Task: estimate the ML-DFT (r2SCAN) result for triclinic Cu3Sb2Mo3As2Pt3O26 (#2) (T = 300 K).
Answer: isotopically pure lattice thermal conductivity 2.63 W/m·K

Q: What does ML-DFT (r2SCAN) give for monoclinic Mn2InIrS4 (#4) (T = 300 K)?
A: The isotopically pure lattice thermal conductivity is 2.04 W/m·K.

Q: What does ML-DFT (r2SCAN) give for hexagonal SrAlSbO (#186) (T = 300 K)?
A: The isotopically pure lattice thermal conductivity is 7.0 W/m·K.

Q: What does ML-r2SCAN+rVV10 give for monoclinic Mg2CrTaN4 (#10)?
A: The isotopically pure average lattice thermal conductivity at 300 K (r2SCAN, BTE) is 19.1 W/m·K.

Task: estimate the ML-DFT (r2SCAN) result for Sr2(BO3)F (P63/m) (at 300 K).
Answer: isotopically pure lattice thermal conductivity 1.84 W/m·K

Q: What does ML-DFT (r2SCAN) give for orthorhombic KYGeO4 (#61)?
A: The isotopically pure average lattice thermal conductivity at 300 K (r2SCAN, BTE) is 2.68 W/m·K.

Q: What does ML-DFT (r2SCAN) give for tetragonal LiAlTe2 (#122)?
A: The isotopically pure average lattice thermal conductivity at 300 K (r2SCAN, BTE) is 7.2 W/m·K.

Task: estimate the ML-DFT (r2SCAN) result for monoclinic CuMgP4O12 (#15) (T = 300 K).
Answer: isotopically pure lattice thermal conductivity 2.10 W/m·K

Task: estimate the ML-r2SCAN+rVV10 result for tetragonal Cu2CdSiS4 (#121) (temperature: 300).
Answer: isotopically pure average lattice thermal conductivity at 300 K (r2SCAN, BTE) 4.4 W/m·K

Task: estimate the ML-r2SCAN+rVV10 result for tetragonal Li3In2GaTe6 (#122) (T = 300 K).
Answer: isotopically pure lattice thermal conductivity 3.6 W/m·K

Q: What does ML-DFT (r2SCAN) give for Ca6HfO8 (Fm-3m) (at 300 K)?
A: The isotopically pure lattice thermal conductivity is 7.8 W/m·K.

Task: estimate the ML-DFT (r2SCAN) result for cubic ordered ZnSe0.25S0.75 (#215) (T = 300 K).
Answer: isotopically pure lattice thermal conductivity 22.3 W/m·K

Task: estimate the ML-r2SCAN+rVV10 result for YBr3 (Cmcm).
Answer: isotopically pure average lattice thermal conductivity at 300 K (r2SCAN, BTE) 2.35 W/m·K

Task: estimate the ML-r2SCAN+rVV10 result for tetragonal ZnBe3Se4 (#121).
Answer: isotopically pure average lattice thermal conductivity at 300 K (r2SCAN, BTE) 30.0 W/m·K

Task: estimate the ML-r2SCAN+rVV10 result for orthorhombic CsLuCdS3 (#63) (T = 300 K).
Answer: isotopically pure lattice thermal conductivity 1.86 W/m·K

Q: What does ML-DFT (r2SCAN) give for orthorhombic CuYZrSe4 (#74) (T = 300 K)?
A: The isotopically pure lattice thermal conductivity is 2.88 W/m·K.

Task: estimate the ML-DFT (r2SCAN) result for monoclinic YH4C2O5F5 (#15) (temperature: 300).
Answer: isotopically pure average lattice thermal conductivity at 300 K (r2SCAN, BTE) 1.28 W/m·K

Task: estimate the ML-DFT (r2SCAN) result for orthorhombic ZnCdGa2As2Se2 (#25) (temperature: 300).
Answer: isotopically pure average lattice thermal conductivity at 300 K (r2SCAN, BTE) 8.3 W/m·K

Q: What does ML-DFT (r2SCAN) give for monoclinic SnFeSe2 (#9)?
A: The isotopically pure average lattice thermal conductivity at 300 K (r2SCAN, BTE) is 0.92 W/m·K.

Q: What does ML-DFT (r2SCAN) give for monoclinic MgCdIn2Cl6 (#14)?
A: The isotopically pure average lattice thermal conductivity at 300 K (r2SCAN, BTE) is 0.45 W/m·K.

Q: What does ML-r2SCAN+rVV10 give for rhombohedral RbK2Ag3As2 (#166)?
A: The isotopically pure average lattice thermal conductivity at 300 K (r2SCAN, BTE) is 1.07 W/m·K.

Task: estimate the ML-DFT (r2SCAN) result for tetragonal PtAs2O4 (#135) (T = 300 K).
Answer: isotopically pure lattice thermal conductivity 4.9 W/m·K

Task: estimate the ML-DFT (r2SCAN) result for orthorhombic Mg2HgAs3 (#61) (T = 300 K).
Answer: isotopically pure lattice thermal conductivity 1.23 W/m·K

Task: estimate the ML-DFT (r2SCAN) result for triclinic K2Rb3SnP3 (#2).
Answer: isotopically pure average lattice thermal conductivity at 300 K (r2SCAN, BTE) 0.47 W/m·K

Q: What does ML-r2SCAN+rVV10 give for orthorhombic Al3AsP2 (#36)?
A: The isotopically pure average lattice thermal conductivity at 300 K (r2SCAN, BTE) is 47 W/m·K.

Q: What does ML-DFT (r2SCAN) give for rhombohedral As6UO12 (#148) (T = 300 K)?
A: The isotopically pure lattice thermal conductivity is 1.78 W/m·K.

Task: estimate the ML-DFT (r2SCAN) result for trigonal Rb2Sn2Si2O7 (#164) (T = 300 K).
Answer: isotopically pure lattice thermal conductivity 3.3 W/m·K

Task: estimate the ML-DFT (r2SCAN) result for trigonal In2AgCdLaTe4 (#156) (temperature: 300).
Answer: isotopically pure average lattice thermal conductivity at 300 K (r2SCAN, BTE) 0.60 W/m·K

Task: estimate the ML-r2SCAN+rVV10 result for monoclinic AgZnAlS3 (#8).
Answer: isotopically pure average lattice thermal conductivity at 300 K (r2SCAN, BTE) 3.02 W/m·K

Task: estimate the ML-DFT (r2SCAN) result for monoclinic LiPbB5O10 (#14) (temperature: 300).
Answer: isotopically pure average lattice thermal conductivity at 300 K (r2SCAN, BTE) 2.89 W/m·K

Task: estimate the ML-DFT (r2SCAN) result for triclinic TaOF3 (#1) (temperature: 300).
Answer: isotopically pure average lattice thermal conductivity at 300 K (r2SCAN, BTE) 2.64 W/m·K

Q: What does ML-DFT (r2SCAN) give for tetragonal Li2AcInW8Se6S14 (#121)?
A: The isotopically pure average lattice thermal conductivity at 300 K (r2SCAN, BTE) is 5.4 W/m·K.